## I4/mcm Ta2B(101) on I4/mmm Ba2HfS4(001)
ML-r²SCAN+rVV10 with HSE06 band edges results
remark: this method failed a lab check
electron injection barrier: -0.80 eV

## Pm-3m FeNi3(100) on Fm-3m PbF2(111)
ML-r²SCAN+rVV10 with HSE06 band edges results
remark: this method failed a lab check
electron injection barrier: 2.01 eV

## Immm V3B4(110) on Pnma GdGaO3(001)
ML-r²SCAN+rVV10 with HSE06 band edges results
remark: this method failed a lab check; 4f levels left out
electron injection barrier: 2.16 eV

## Pnma TiSi(210) on P63mc AlN(11-20)
ML-r²SCAN+rVV10 with HSE06 band edges results
remark: this method failed a lab check
electron injection barrier: 2.63 eV

## orthorhombic Sn2S3(001) contacted by fcc Cu(100)
ML-r²SCAN+rVV10 with HSE06 band edges results
remark: this method failed a lab check
electron injection barrier: 0.48 eV

## cubic GaAs(111)B contacted by trigonal Ag2F(10-10)
ML-r²SCAN+rVV10 with HSE06 band edges results
remark: this method failed a lab check
electron injection barrier: 1.15 eV

## rhombohedral LaCuO2(01-12) contacted by hexagonal Dy(0001)
ML-r²SCAN+rVV10 with HSE06 band edges results
remark: this method failed a lab check; 4f levels left out
electron injection barrier: 0.84 eV

## cubic AlP(100) contacted by cubic CoSi2(110)
ML-r²SCAN+rVV10 with HSE06 band edges results
remark: this method failed a lab check
electron injection barrier: 0.96 eV

## Fm-3m Al(111) on P-421m AgYTe2(100), fit 3
ML-r²SCAN+rVV10 with HSE06 band edges results
remark: this method failed a lab check
electron injection barrier: 0.77 eV

## tetragonal CuGaS2(101) contacted by cubic YMg(100)
ML-r²SCAN+rVV10 with HSE06 band edges results
remark: this method failed a lab check
electron injection barrier: 0.78 eV

## monoclinic Ga2O3(100) contacted by orthorhombic Nb5B6(010)
ML-r²SCAN+rVV10 with HSE06 band edges results
remark: this method failed a lab check
electron injection barrier: 0.07 eV

## t-ZrO2(100) contacted by cubic YB12(111), lattice match 4
ML-r²SCAN+rVV10 with HSE06 band edges results
remark: this method failed a lab check
electron injection barrier: 1.54 eV

## hexagonal GaS(0001) contacted by MgCu2-type YNi2(111)
ML-r²SCAN+rVV10 with HSE06 band edges results
remark: this method failed a lab check
electron injection barrier: 1.04 eV

## tetragonal InGaP2(100) [zincblende (110)] contacted by trigonal Ni2In3(0001)
ML-r²SCAN+rVV10 with HSE06 band edges results
remark: this method failed a lab check
electron injection barrier: 1.00 eV

## cubic SiC2N4(111) contacted by delafossite PtCoO2(0001)
ML-r²SCAN+rVV10 with HSE06 band edges results
remark: this method failed a lab check
electron injection barrier: 2.97 eV

## orthorhombic K2PtS2(011) contacted by hexagonal Ta5N6(10-10)
ML-r²SCAN+rVV10 with HSE06 band edges results
remark: this method failed a lab check
electron injection barrier: 0.37 eV

## Fm-3m Rh(100) on P42/nmc ZrO2(001)
ML-r²SCAN+rVV10 with HSE06 band edges results
remark: this method failed a lab check
electron injection barrier: 1.73 eV

## orthorhombic Si2N2O(010) contacted by tetragonal TaO2(110)
ML-r²SCAN+rVV10 with HSE06 band edges results
remark: this method failed a lab check
electron injection barrier: 3.93 eV

## olivine-type BeAl2O4(100) contacted by hexagonal NiSb(10-10)
ML-r²SCAN+rVV10 with HSE06 band edges results
remark: this method failed a lab check
electron injection barrier: 5.28 eV

## tetragonal Sr2ZnN2(110) contacted by orthorhombic YGe(010)
ML-r²SCAN+rVV10 with HSE06 band edges results
remark: this method failed a lab check
electron injection barrier: 0.05 eV

## P-3m1 PtSe2(0001) on Fddd SrN6(011)
ML-r²SCAN+rVV10 with HSE06 band edges results
remark: this method failed a lab check
electron injection barrier: 2.91 eV

## orthorhombic PdS2(001) contacted by tetragonal Hf5Te4(100)
ML-r²SCAN+rVV10 with HSE06 band edges results
remark: this method failed a lab check
electron injection barrier: 0.34 eV

## I4/mmm Pa(110) on Ia-3 Y2O3(110)
ML-r²SCAN+rVV10 with HSE06 band edges results
remark: this method failed a lab check
electron injection barrier: 1.00 eV

## Pm-3m ScPt3(100) on P-3c1 Mg4Nb2O9(0001)
ML-r²SCAN+rVV10 with HSE06 band edges results
remark: this method failed a lab check
electron injection barrier: 1.05 eV